Estimated by a model fitted to DFT

Crystal & Theory & Remark & Work of separation [J/m²] \\
\hline
bcc Mo(110) with a cubic Mo3Ge(100) overlayer & surrogate r²SCAN+rVV10 & - & 4.8 \\
tetragonal MoO2(100) with a CsCl-type TmTl(110) overlayer & surrogate r²SCAN+rVV10 & - & 2.4 \\
P63/mmc Nb2GaC(10-10) on Fm-3m HgPo(110) & surrogate r²SCAN+rVV10 & - & 1.8 \\
B2 HoRh(111) with a cubic TiC(100) overlayer & surrogate r²SCAN+rVV10 & - & 2.7 \\
cubic HfB12(100) with an orthorhombic Ti6Ge5(010) overlayer & surrogate r²SCAN+rVV10 & - & 3.4 \\
cubic YH2(111) with a face-centered cubic Ni(111) overlayer & surrogate r²SCAN+rVV10 & - & 2.7 \\
B1 NaI(100) with an orthorhombic CaTi2O4(001) overlayer & surrogate r²SCAN+rVV10 & this method failed a lab check: work of separation & 0.5 \\
Fm-3m Ag(111) on Pm-3n Nb3Sn(111) & surrogate r²SCAN+rVV10 & - & 2.4 \\
cubic InSb(110) with a tetragonal Pt3Ge(112) overlayer & surrogate r²SCAN+rVV10 & this method failed a lab check: work of separation & 1.8 \\
rhombohedral GaF3(01-12) with a hexagonal AlN(10-10) overlayer & surrogate r²SCAN+rVV10 & - & 1.6 \\
cubic Laves phase NdPt2(110) with a face-centered cubic Ag(110) overlayer & surrogate r²SCAN+rVV10 & - & 2.3 \\
monoclinic BaBiO3(010) with a fcc Pb(111) overlayer & surrogate r²SCAN+rVV10 & this method failed a lab check: work of separation & 1.1 \\
Cd(0001) bonded to KBr(001) & surrogate r²SCAN+rVV10 & this method failed a lab check: a work of adhesion's change between two substrates & 0.3 \\
CuPd(110) bonded to N-ended Ta2N(11−21) & surrogate r²SCAN+rVV10 & this method has passed no lab check, and failed one on pairs that react & 2.6 \\
Y(0001) bonded to Y-ended YB2(0001) & surrogate r²SCAN+rVV10 & this method has passed no lab check, and failed one on pairs that react & 1.9 \\
cubic LaZn(100) with a hexagonal Mg(0001) overlayer & surrogate r²SCAN+rVV10 & - & 1.8 \\